Machine-learning estimates, not calculations

| Crystal | Space group | Case | Theory | Remark | Result |
|---|---|---|---|---|---|
| bixbyite In2O3 | Ia-3 | Sr on In's site next to Y on In's site | ML-predicted HSE06 | shallow levels aren't counted | transition level ε(0/-1) measured from the VBM 0.69 eV |
| o-hafnia | Pca2$_{1}$, no. 29 | cobalt interstitial paired with hafnium-site lanthanum | ML-estimated HSE06 | - | complex binding energy for La$_\text{Hf}^{-1}$ + Co$_\text{i}^{-2}$ -> (La$_\text{Hf}$–Co$_\text{i}$)$^{-3}$ (positive if bound) 0.31 eV |
| Ga2O3 | C2/m | As migration by the interstitial mechanism, β-phase, charge +1 | surrogate r2SCAN | - | migration barrier 0.6 eV |
| α-quartz SiO2 | P3221 | C on O's site next to Ca on Si's site | ML-estimated HSE06 | - | complex binding energy for C$_\text{O}^{0}$ + Ca$_\text{Si}^{-2}$ -> (C$_\text{O}$–Ca$_\text{Si}$)$^{-2}$ (positive if bound) -0.07 eV |
| monoclinic zirconium dioxide | - | Mn$_\text{i}$ diffusion, q = +4 | ML-estimated r2SCAN | - | migration barrier 2.43 eV |
| silicon (Si) | - | chromium interstitial paired with substitutional tellurium | surrogate HSE06 | - | complex binding energy for neutral pair from neutral constituents (positive if bound) 0.75 eV |
| germanium (Ge) | - | Cr$_\text{i}$ diffusion, q = +2 | ML-estimated HSE06 | - | migration barrier 0.67 eV |
| sinoite (disilicon dinitride oxide) | - | oxygen-site selenium paired with oxygen-site fluorine | estimated HSE06 | - | complex binding energy for neutral pair from neutral constituents (positive if bound) 0.29 eV |
| boron nitride (BN) | F-43m, no. 216 | sodium interstitial paired with a vacancy on the nitrogen sublattice | ML-HSE06 | shallow levels aren't counted | transition level ε(+1/0) measured from the VBM 3.21 eV |
| 4H-silicon carbide | - | silicon-site titanium paired with carbon-site tellurium | surrogate HSE06 | shallow levels aren't counted | transition level ε(+1/0) measured down from the CBM 0.63 eV |
| CuAu-type In$_{0.5}$Ga$_{0.5}$As | - | vacancy on the gallium sublattice paired with indium-site boron, compositionally ordered alloy | ML-HSE06 | - | complex binding energy for Fermi level in the middle of the gap (positive if bound) 0.1 eV |
| IGZO (InGaZnO$_{4}$) | P2/m, no. 10 | zinc-site silicon paired with gallium-site calcium, compositionally ordered alloy | ML-estimated HSE06 | - | complex binding energy for neutral pair from neutral constituents (positive if bound) 3.33 eV |
| HfZrO4 | Pc | Al migration by the interstitial mechanism, ordered ferroelectric, charge +1 | ML-r2SCAN | - | migration barrier 1.89 eV |
| hexagonal germania | - | germanium-site antimony paired with germanium-site magnesium | ML-predicted HSE06 | - | complex binding energy for Fermi level at the host's own trapped hole's level (positive if bound) -0.73 eV |
| sphalerite (zinc sulphide) | - | oxygen interstitial paired with zinc-site aluminum | estimated HSE06 | - | complex binding energy for Fermi level in the middle of the gap (positive if bound) 0.81 eV |
| zinc-blende GaAs | F-43m | Sc on Ga's site next to interstitial H | ML-estimated HSE06 | - | complex binding energy for Fermi level in the middle of the gap (positive if bound) 0.25 eV |